Every entry in this file is a machine-learned estimate of what the listed functional would return, not a calculated or measured result. Some random noise has been added.

Note on interstitial vanadium next to a La-for-Ge substitution in zinc-blende SiGe (ordered alloy structure): E_bind for neutral pair from neutral constituents (positive means attraction) with surrogate DFT-HSE06 is about 1.81 eV.
For a W interstitial defect neighboring Zn at a substitutional site in germanium (Ge), the surrogate DFT-HSE06 binding energy (positive if they attract) (between neutral defects) is 1.49 eV.
Using surrogate DFT-HSE06, we find that the binding energy of the complex (neutral defects, positive if bound) for the O_i–Sc_Ge pair in zinc-blende Si0.5Ge0.5 (alloy in an ordered configuration) is 1.5 eV.
Q: What is the surrogate DFT-HSE06 interstitial trapping energy for one Fe atom in an interstitial position added to a vacant site bordered by three N in substitutional positions in germanium (remark: all defects neutral)? A: 1.90 eV.
Entry for a complex of F in an interstitial position and a Ru substitutional in diamond cubic Si (Fd-3m, no. 227): surrogate DFT-HSE06 complex binding energy for neutral pair from neutral constituents (energy cost of separating the pair) = 0.79 eV.
For the trap binding energy (last interstitial only, all species neutral, positive if trapped) of the defect in diamond-cubic germanium made by adding interstitial H to a vacancy whose nearest neighbours include two N, surrogate DFT-HSE06 yields 2.2 eV.
For Ru_Si-Pt_i in zinc blende Si0.5Ge0.5 (F-43m, compositionally ordered alloy), the surrogate DFT-HSE06 binding energy for neutral pair from neutral constituents (positive = bound) is 1.3 eV.
Result for a Ni interstitial defect paired with substitutional Mg on the Si site in zinc-blende GeSi (F-43m, ordered alloy structure), surrogate DFT-HSE06 level, binding energy (positive if they attract) (between neutral defects): 1.49 eV.
Density functional theory with surrogate DFT-HSE06 puts the binding energy (positive = bound) for neutral defects for the arsenic–hafnium complex (As_Ge–Hf_Ge) in Ge at about 1.10 eV.
Within the surrogate DFT-HSE06 approximation, the neutral-interstitial binding energy for an extra Hf atom between lattice sites held at the vacancy-dopant cluster PV in α-germanium takes the value 3.20 eV.
For diamond-cubic Ge containing interstitial Cu attached to a monovacancy with two In substituted in its first shell (remark: all defects neutral), we find the surrogate DFT-HSE06 binding energy of the added interstitial to be 2.4 eV.
